film of TaCr₂ on GaP(001); ML-r²SCAN with HSE06 band edges (remark: this method failed a lab check); barrier height ΦBn 1.1 eV
NbRh on Si(001); ML-r²SCAN with HSE06 band edges (remark: this method failed a lab check); barrier height ΦBn 0.5 eV
LaC2 on diamond(001); ML-r²SCAN with HSE06 band edges (remark: this method failed a lab check); barrier height ΦBn 4.3 eV
film of Ir₂P on GaN(0001̄); ML-r²SCAN with HSE06 band edges (remark: this method failed a lab check); barrier height ΦBn 0.8 eV
NbPd3 on 3C-SiC(001); ML-r²SCAN with HSE06 band edges (remark: this method failed a lab check); barrier height ΦBn 0.7 eV
film of Ti₅Ge₃ on α-Ga₂O₃(0001); ML-r²SCAN with HSE06 band edges (remark: this method failed a lab check); barrier height ΦBn 0.1 eV
film of VNi₂Ga on InGaP₂(110); ML-r²SCAN with HSE06 band edges (remark: this method failed a lab check); barrier height ΦBn 0.7 eV
film of V₃Ir on c-BN(110); ML-r²SCAN with HSE06 band edges (remark: this method failed a lab check); barrier height ΦBn 3.0 eV
film of NbCrN on BP(110); ML-r²SCAN with HSE06 band edges (remark: this method failed a lab check); barrier height ΦBn 1.3 eV
film of Pd₂As on AlGaN₂(101̄0); ML-r²SCAN with HSE06 band edges (remark: this method failed a lab check); barrier height ΦBn 2.2 eV
film of Sc₅Sn₃ on Si(111); ML-r²SCAN with HSE06 band edges (remark: this method failed a lab check); barrier height ΦBn 0.2 eV
ZrPt3 on β-Ga2O3(-201); ML-r²SCAN with HSE06 band edges (remark: this method failed a lab check); barrier height ΦBn 0.3 eV
NbN on GaAs(001); ML-r²SCAN with HSE06 band edges (remark: this method failed a lab check); barrier height ΦBn 0.8 eV
TaIr on AlN(000-1); ML-r²SCAN with HSE06 band edges (remark: this method failed a lab check); barrier height ΦBn 2.4 eV
film of ScP on InP(001); ML-r²SCAN with HSE06 band edges (remark: this method failed a lab check); barrier height ΦBn 0.4 eV
Pd2As on CdZnTe2(001); ML-r²SCAN with HSE06 band edges (remark: this method failed a lab check); barrier height ΦBn 0.8 eV